Rough figures, taken from calculations and perturbed at random.

Density functional theory with approximate r²SCAN+rVV10 puts the work of interfacial separation for a film of TiAlN2(001) [rock salt (100)] on AuSn(10-10) at 1.71 J/m2.
The approximate r²SCAN+rVV10 data give the work of separation (WoS) for the CoSi(110) (FeSi structure)–Pb(001) interface as about 1.1 J/m2.
Using approximate r²SCAN+rVV10, we find that the work of interfacial separation for a film of MgAs4(101) on BaSrTi2O6(110) [perovskite (100)] is about 0.85 J/m2.
With exchange and correlation described by approximate r²SCAN+rVV10, the work of separation (WoS) for the NbB(111) (CrB structure)–Ce(001) interface is about 2.66 J/m2.
If approximate r²SCAN+rVV10 is used for a film of SrNb4O6(001) on Sr2ZnN2(001) (remark: this method failed a lab check: work of separation), the resulting work of interfacial separation is 1.60 J/m2.
Property: work of separation (WoS); system: Ni(111) on SrO-ended SrTiO3(001) (cubic perovskite structure) (remark: this method failed a lab check: a work of adhesion's change between two substrates); approximate r²SCAN+rVV10 value: about 0.7 J/m2.
Within approximate r²SCAN+rVV10, the work of interfacial separation for I4/m Nb21S8(110) on Fm-3m Pd(111) comes to 4.79 J/m2.
In the case of a film of V2B3(111) on PdHg(110), the work of interfacial separation from approximate r²SCAN+rVV10 is about 2.09 J/m2.
Property: work of interfacial separation; system: Fm-3m Cs2GeF6(111) on R-3m Sb2Te2Se(0001); approximate r²SCAN+rVV10 value: 0.62 J/m2.
The approximate r²SCAN+rVV10 number for the work of interfacial separation of a film of Fe(110) on 6H SiC(0001)B (remark: this method failed a lab check: work of separation) is 3.48 J/m2.
In approximate r²SCAN+rVV10, the work of interfacial separation associated with a film of Ca3SnO(110) on Si2N2O(110) is about 1.91 J/m2.
The approximate r²SCAN+rVV10 data give the work of interfacial separation for Pnma ZrPtGe(001) on Pmn21 Cu3PSe4(010) (remark: this method failed a lab check: work of separation) as 1.1 J/m2.
In approximate r²SCAN+rVV10, the work of interfacial separation associated with a film of Ta2Te3(20-1) on Ag(111) is 0.40 J/m2.
We report the approximate r²SCAN+rVV10 work of interfacial separation for Fm-3m SnF3(100) on Fd-3m Si(100) as 0.46 J/m2.
In the case of a film of CuSe2(101) on InGaSb2(001) [zincblende (100)] (remark: this method failed a lab check: work of separation), the work of interfacial separation from approximate r²SCAN+rVV10 is 0.7 J/m2.
The work of interfacial separation for Cmcm Zr3AlN(001) on Pmmn CuTe(001), according to approximate r²SCAN+rVV10, is 1.46 J/m2.
In the case of a film of ScPd3(111) on monoclinic MoO2(010), the work of interfacial separation from approximate r²SCAN+rVV10 is 2.18 J/m2.
At the approximate r²SCAN+rVV10 level, the work of interfacial separation for R-3m Cs2O(0001) on P-3m1 ThCu2P2(0001) is about 0.34 J/m2.
